Rough figures, taken from calculations and perturbed at random

approximate HSE06 predicts that Ge on Si's site next to interstitial Na in silicon has a charge-conserving binding energy for Ge_Si(0) + Na_i(+1) → Ge_Si–Na_i(+1) of -0.11 eV.
approximate r2SCAN predicts that O-site S with an adjacent O vacancy [0] in monoclinic HfO2 has a migration barrier (within the (1 0 0) plane) of 3.06 eV.
approximate r2SCAN gives Sb interstitial with charge +5 in Hf0.5Zr0.5O2 in hafnia's polar orthorhombic form, with Hf and Zr in alternate (001) planes (remark: The r2SCAN search in the smaller supercell gave a path whose top lies 0.3 eV above this path's highest saddle in that same cell; In r2SCAN the search met a form with two or more host atoms on other elements' sites, 2.4 eV under the path's top) a migration barrier (within the (0 1 0) plane) of 3.11 eV.
approximate HSE06 predicts that Hf on the Al sublattice immediately neighbouring Ca on the Al sublattice in alpha-Al2O3 (R-3c) has a pair binding energy at total charge 0 of 0.58 eV.